SrIn$_4$Sb$_6$Te$_{10}$Se$_6$ in R3m | ML-r²SCAN+rVV10 (remark: without LO-TO splitting) | highest optical phonon frequency at Γ: 200 1/cm
Ir(111) contact to monolayer PtS$_2$ | ML-r²SCAN+rVV10 with HSE06 band edges (remark: this method failed a lab check) | electron Schottky barrier: 1.27 eV
MgAl$_2$Ge$_2$O$_8$(10$\bar{1}$1) surface in P$\bar{3}$, from the bulk band edges | ML-DFT-HSE06 | VBM depth below vacuum: 9.50 eV
SrTl(110) (Pm$\bar{3}$m) deposited on Rb$_2$ZnCl$_4$(010) (Pnma) | ML-r²SCAN+rVV10 with HSE06 band edges (remark: this method failed a lab check) | electron Schottky barrier: 0.72 eV
Y$_2$Ni$_4$AuSi$_3$ in P$\bar{4}$m2 | ML-DFT-r2SCAN | bulk modulus B$_0$: 148 GPa
RbYS$_2$(0001) (R$\bar{3}$m) on a ZnSnF$_6$(01$\bar{1}$2) (R$\bar{3}$) substrate | ML-r²SCAN+rVV10 (remark: this method failed a lab check) | interface separation energy: 0.38 J/m²
MoRh$_6$Al$_5$ in Cmmm | ML-DFT-r2SCAN | bulk modulus B$_0$: 222 GPa
Cu$_2$O(110) (Pn$\bar{3}$m) on a Ru(0001) (P6$_3$/mmc) substrate | ML-r²SCAN+rVV10 (remark: this method failed a lab check) | interface separation energy: 2.63 J/m²
KNi$_2$CoO$_4$ in Cmmm | ML-evGW0 | predicted VBM–CBM gap: 3.18 eV
PbNb$_5$Mo$_6$ in Fd$\bar{3}$m | ML-DFT-r2SCAN | intrinsic resistivity at 300 K: 22.6 micro-ohm cm
CaLa$_3$Ti$_4$O$_{12}$ in Pm | ML-r²SCAN+U | hole mass: 3.6 mₑ
Fe$_2$CrO$_6$ in I222 | ML-r²SCAN+rVV10 (remark: without LO-TO splitting) | highest optical phonon frequency at Γ: 936 1/cm
Tl$_2$HgCS$_4$ in I$\bar{4}$2m | ML-r²SCAN+rVV10 | electron effective mass: 0.45 mₑ
Ni$_3$Zn metallic glass | ML-DFT-r2SCAN (remark: a learned potential made the glass; the modulus is about 15% above a fully relaxed glass's) | modulus of elasticity: 114 GPa
TiO$_2$ in P2$_1$/c, oxygen vacancy (VO) | ML-DFT-r2SCAN (remark: further charges may be stable) | donor level (+/0) above E$_v$: 3.39 eV
Sr$_3$GaN$_3$ in P6$_3$/m | ML-DFT-r2SCAN | G: 40.1 GPa
LiInCl$_4$ in P2$_1$/c | ML-r²SCAN+rVV10 | electron effective mass: 0.68 mₑ
Cr$_3$Si$_4$Bi$_3$Te$_3$S$_{11}$ in R$\bar{3}$m | ML-DFT-r2SCAN | electron effective mass: 0.86 mₑ
Sn$_3$GeS$_4$ in R3m | ML-r²SCAN+rVV10, quasi-harmonic to first order | direction-averaged linear expansion coefficient α$_L$(300 K) computed with the r2SCAN functional: 12.9 ppm/°C
GaSb(110)/BaGe$_6$ interface | ML-DFT-r2SCAN | γ$_{int}$: -0.13 J/m²
BaF$_2$ in Pnma, potassium atom occupying a barium lattice site (KBa) | ML-r²SCAN with HSE06 band edges (remark: further charges may be stable) | acceptor ionization energy (0/−): 2.16 eV
Fe$_5$Pt$_4$Ge(010) surface in Pbam | ML-DFT-r2SCAN | E$_{vac}$ − E$_F$: 4.74 eV
Mg$_2$HfRh$_3$ in P6$_3$/mmc | ML-DFT-r2SCAN | G: 52 GPa
Ni-Ti-Zr-Nb metallic glass (24 at.% Ti, 15 at.% Zr and 9 at.% Nb, balance Ni) | ML-DFT-r2SCAN (remark: a learned potential made the glass; the modulus is about 15% above a fully relaxed glass's) | modulus of elasticity: 105 GPa
ReTcS$_4$ in P$\bar{1}$, temperature: 300 K | ML-r²SCAN+rVV10 | lattice thermal conductivity κ$_{pure}$ of isotopically pure material: 40 W/m-K
a-HfSiON (31 at.% Hf, 4.2 at.% Si, 53.1 at.% O and 11.7 at.% N) | ML-r²SCAN+rVV10 (remark: a learned potential made the glass) | mass density ρ$_m$: 8.94 g/cm³
CaMgNiH$_4$ in P2$_1$3 | ML-DFT-r2SCAN (remark: without LO-TO splitting) | highest optical phonon frequency at Γ: 1711 1/cm
Ag$_2$BeSnSe$_4$ in I$\bar{4}$2m, strontium atom occupying a silver lattice site (SrAg), in the growth environment that most promotes this defect | ML-r²SCAN+rVV10 with HSE06 band edges (remark: further charges may be stable) | midgap formation energy: 1.44 eV
PbSnO$_3$/PbZrO$_3$, coherently strained to (001)-oriented PbHf$_{0.25}$Ti$_{0.75}$O$_3$ | an ML model of a dielectric-dependent hybrid+SOC (remark: this method failed a lab check) | E$_v$(PbSnO$_3$) - E$_v$(PbZrO$_3$): -0.35 eV
Si0.65625Ge0.21875Sn0.125/Si on MgS(110) | ML-HSE06+SOC (remark: this method failed a lab check) | E$_v$(Si$_{0.65625}$Ge$_{0.21875}$Sn$_{0.125}$) - E$_v$(Si): 0.38 eV
Rb$_4$Sc$_2$O$_5$ in I4$_1$/amd | ML-r²SCAN+U and HSE06 | static relative permittivity: 9.8
NaCl(110)/CoAl(110) interface | ML-r²SCAN+rVV10 with HSE06 band edges | electron Schottky barrier: 2.58 eV